Machine-learning estimates, not calculations

We ran ML-HSE06 on W at a site normally held by Sr as a nearest neighbour of an empty Ti lattice site in tetragonal SrTiO3 (remark: shallow levels aren't counted) and found that its ε(-1/-2) − E_V is 2.54 eV.
When the Te_O-V_O complex in α-quartz SiO2 is calculated with ML-predicted HSE06 (remark: shallow levels aren't counted), the location of ε(0/-1) above the valence band edge is 7.16 eV.
When Hf on interstitial sites in charge state +2 in rhombohedral LiTaO3 is calculated with ML-predicted r2SCAN, the migration barrier is 1.99 eV.
We ran estimated HSE06 on one Zr atom in place of a host Sc atom in the first coordination shell of interstitial Fe in cubic Sc2O3 and found that its complex binding energy, Zr_Sc(+1) + Fe_i(+2) → Zr_Sc–Fe_i(+3) is -0.45 eV.
We ran ML-HSE06 on the Ni_i defect and an interstitial Zn atom side by side in B4 ZnO (remark: shallow levels aren't counted) and found that its E(+4/+3) − E_VBM is 0.21 eV.
When Mo(C) diffusing via V(C) in the +2 charge state in SiC in F-43m (3C) is calculated with estimated r2SCAN, the hopping barrier for long-range diffusion is 5.01 eV.
We ran ML-predicted HSE06 on niobium replacing a carbon atom paired with a vacancy on the carbon site in diamond and found that its binding energy for E_F pinned at the conduction band's bottom is 9.9 eV.
We ran ML-HSE06 on a nearest-neighbor pair of an extra, interstitial H atom and W substituting for Ga in crystalline InGaZnO4, with Ga and Zn ordered in rows and found that its binding energy (positive if they attract) (between neutral defects) is -0.19 eV.
When Ge migration by the vacancy mechanism in ZnSe in F-43m (zinc-blende, on Zn's site, paired with a vacancy of Zn, charge -2) is calculated with estimated r2SCAN, the energy barrier for diffusion (excluding formation) is 1.6 eV.
We ran estimated HSE06 on the nearest-neighbour configuration of Be substituting for Hf and La on the Hf sublattice in monoclinic HfO2 in P21/c and found that its binding energy (positive if they attract) (Be_Hf(+1) + La_Hf(+1) → Be_Hf–La_Hf(+2)) is 1.54 eV.
We ran ML-HSE06 on Re occupying one W site next to Be substituting for W in 2H-WS2 in P63/mmc (remark: shallow levels aren't counted) and found that its ε(0/-1) − E_V is 0.16 eV.
When interstitial Zr diffusion in AlAs in F-43m (zinc-blende, charge +2) is calculated with surrogate r2SCAN, the kinetic barrier to long-range diffusion is 1.91 eV.